Estimates, from a fitted model

Columns: ML-estimated melting point T_m [K]; ML-estimated formation enthalpy [eV per atom]
SmSi2In2 | 1100, -0.38
Sn1 W3 | 2400, 0.18
Sr3Br8 | 840, -2.1
In4 S7 Sr1 | 1300, -1.0
AlIn22Pd9 | 910, -0.43
Ga5 La9 Os4 | 1300, -0.49
Mn1 O3 Rb4 | 1000, -1.5
RbHgCl3 | 630, -1.4
Mg1 Na4 Si2 Te6 | 930, -0.79
Tl1.65Cs0.35TeBr6 | 720, -0.74
Au1 Br1 S1 | 540, -0.11
Al1 Ba1 Br5 | 700, -1.9
Ca8 Cu1 Ge3 Ho6 O24 | 2000, -3.2
As2 O6 Sn1 Tl2 [#147] | 890, -1.3
GaTe0.97Pd0.03Cl | 830, -0.9
Rb3CeF6 | 1200, -3.5
Mn2 Mo1 | 1800, -0.05
Eu1 V2 | 1300, 0.09
C20H10Br7NO6S4 [P-1] | 500, -0.11
I6 Na3 Tb1 | 820, -1.5
LaF2 (lanthanum difluoride) | 1600, -3.9
Dy26 Ru8 Sn9 | 1500, -0.65
Cl12 Pb1 Sb2 | 400, -0.9
Co6 N5 | 1400, 0.01